Surrogate-model predictions for possibly hypothetical materials:

[ML-PBEsol] La3Th3Fe10Ge8 in R3m: bulk modulus K = 117 GPa
[ML-r²SCAN+rVV10] film of CoGa(110) [Pm-3m] on Cu3Ge(100) [Pmmn] (remark: this method failed a lab check): separation work = 2.92 J m⁻²
[ML-r²SCAN+rVV10 with HSE06 band edges] Pnma SrCaGe(100) on F-43m InAs(100): VBO (film − the substrate) = 0.32 eV
[ML-r2SCAN] CoFeAlS4 in C2/c: high-frequency dielectric constant ε_∞ (r2SCAN) = 12.5
[ML-r2SCAN] Au2TiAl in Pmmn: formation energy from the elements = -0.47 eV per atom
[ML-r2SCAN] Ga3F8 in P1: electron effective mass = 0.99 m_e
[ML-r²SCAN with HSE06 band edges] Ta3Sb/c-BN(001) stack (remark: this method failed a lab check): Schottky barrier height for electrons = 3.34 eV
[ML-r2SCAN] CaPtO3 in Pnma: predicted E_gap = 0.93 eV
[ML-HSE06] Mg2NbNi9 in P4/mmm: predicted E_gap = 0.00 eV
[ML-HSE06 + spin-orbit coupling] In0.125Al0.375Ga0.5N/Al0.8125Ga0.1875N on GaN(0001) (remark: this method failed a lab check): VBO (first layer − the second layer) = 0.35 eV
[ML-r²SCAN+rVV10] RbTlBr2 in P4/mmm, Tl and Rb on each other's sites, charge: 0: energy cost of swapping two nearby atoms = 0.23 eV
[ML-r²SCAN+rVV10] B-ended TiB2(0001) (aluminium diboride structure)–W(110) interface (remark: this method failed a lab check): ideal work of separation (W_sep) = 6.20 J m⁻²
[ML-HSE06] Fr2KSnF6 in R-3m: predicted E_gap = 2.28 eV
[ML-r²SCAN+rVV10] monolayer GeS/Cr(110) interface: unrelaxed interfacial cleavage energy = 4.61 J m⁻²
[ML-r²SCAN+rVV10] Hf2In2N in R-3m, (10-14) slab: work function Φ = 3.87 eV
[ML-r2SCAN] amorphous W20.5Al7.2O72.3 (remark: a learned potential made the glass): static dielectric constant ε_0 = 8.2
[ML-r²SCAN with HSE06 band edges] MgSnF6 in Fm-3m, F_i center (remark: further charges may be stable): E(+/0) - E_VBM = 1.07 eV
[ML-r²SCAN+rVV10] monolayer MoSe2 on TaN(110): unrelaxed interfacial cleavage energy = 1.43 J m⁻²
[ML-r²SCAN+rVV10 with HSE06 band edges] InGeSe in R-3m, N_Se center (remark: further charges may be stable): E(0/−) - E_VBM = 0.04 eV
[ML-r²SCAN+rVV10] Li3Mn2US6 in C2/m, (201) surface: surface energy = 0.64 J m⁻²
[ML-r²SCAN+rVV10] amorphous Hf oxynitride with 29% N (remark: a learned potential made the glass): Young's modulus = 163 GPa
[ML-r2SCAN] a-Al2O3 covered by largely disordered CdY, with 7 O/nm² at the interface (remark: a learned potential made the glass; this method failed a lab check): Φ_m,eff = 3.44 eV
[ML-r2SCAN] Mg6CuGa in I4/mmm: plasma energy ħω_p = 7.12 eV
[ML-r2SCAN] amorphous Si63Ni22Ti15 (remark: a learned potential made the glass): mass density = 4.74 g/cm³